compound, space group, system, functional, remark, result
Mn, I-43m, dilute Al solute, ML-r2SCAN, -, heat of solution from its element -0.81 eV
"K0.5Na0.5TaO3/SrZr0.75Hf0.25O3 heterostructure, coherently strained to (001)-oriented KTaO3", -, -, an ML model of a dielectric-dependent hybrid + SOC, this method failed a lab check, hole barrier from the first layer into the second 0.28 eV
Co2Re2Te2P5O2, #14, -, ML-r²SCAN+rVV10, -, estimated band gap 0.00 eV
amorphous Si34Ga9Te24Se33, -, -, ML-r²SCAN with HSE06's shift, a learned potential made the glass; this method failed a lab check, estimated Tauc gap 1.66 eV
CaGaSbO5, #15, O self-interstitial, ML-HSE06, further charges may be stable, transition level above valence band (0/-1) 2.89 eV
CrV5(PO4)6, #1, -, ML-HSE06, -, electronic permittivity 3.58
Nb2Fe3Co, P63/mmc, -, ML-r2SCAN, -, energy of formation -0.04 eV per atom
PdAl3, #194, -, ML-r2SCAN, -, plasma frequency 5.33 eV
ZnV2O6 (zinc metavanadate), #12, -, ML-r²SCAN+D4, -, shear modulus 42.3 GPa
InGa2Te3, C2/m, Nb on Te's site, ML-r²SCAN+rVV10 with HSE06 band edges, further charges may be stable, transition level above valence band (+1/0) 0.30 eV
PdFe2S4, #227, -, ML-r2SCAN, -, estimated band gap 0.00 eV
Sr11CuSi4Bi4S4O10, #82, -, ML-r2SCAN, -, mean lattice thermal conductivity with one isotope of each element at 300 K by the Boltzmann equation in r2SCAN 1.02 W/(m K)
monoclinic ZnV2O6(001) with a cubic ScPt3(100) overlayer, -, -, ML-r²SCAN+rVV10 with HSE06 band edges, this method failed a lab check, electron barrier 0.56 eV
ZrTiVO6, #13, -, ML-r²SCAN+U, -, shear modulus 95 GPa
BaSnO3, R-3, "(0001) surface, from the bulk band edges", ML-HSE06, -, ionization potential 4.19 eV
Sr2TiO4 (strontium orthotitanate), #14, (001) surface plane, ML-r2SCAN, -, surface energy 0.84 J/m²